Rough figures, taken from calculations and perturbed at random

Within approximate HSE06, S on O's site next to Ti on Hf's site in monoclinic HfO2 [P21/c] (remark: S_O–Ti_Hf(+6) may not be converged; the host may rearrange around S_O–Ti_Hf(+6)) is found to have a ε(+6/+4) above the valence band maximum of 0.34 eV.